In7Cr12B12 (No. 166), (B_Cr + Cr_B) defect complex, charge: 0 by ML-r2SCAN => ΔE for site exchange of a nearby atom pair 3.09 eV
ZnSiO3 (zinc metasilicate) (No. 148), (Si_Zn + Zn_Si) defect complex, charge: 0 by ML-r2SCAN => ΔE for site exchange of a nearby atom pair 2.97 eV
6H-Ba3CaIr2O9 (No. 15), (Ba_Ca + Ca_Ba) defect complex, charge: 0 by ML-r2SCAN => ΔE for site exchange of a nearby atom pair 3.08 eV
Fe8In2Si (No. 12), (In_Fe + Fe_In) defect complex, charge: 0 by ML-r2SCAN => ΔE for site exchange of a nearby atom pair 0.59 eV
Ba3Al3SbSi2O14 (No. 150), (Al_Si + Si_Al) defect complex, charge: 0 by ML-r2SCAN => ΔE for site exchange of a nearby atom pair 1.03 eV
Sr3NbAlCoN5 (No. 2), (Nb_Co + Co_Nb) defect complex, charge: 0 by ML-r2SCAN => ΔE for site exchange of a nearby atom pair 2.41 eV
SrYGaO5 (P31), Ga and Y on each other's sites, charge: 0 by ML-r2SCAN => ΔE for site exchange of a nearby atom pair 2.06 eV
MoNSeO7 (No. 4), (N_Mo + Mo_N) defect complex, charge: 0 by ML-r2SCAN => ΔE for site exchange of a nearby atom pair 4.24 eV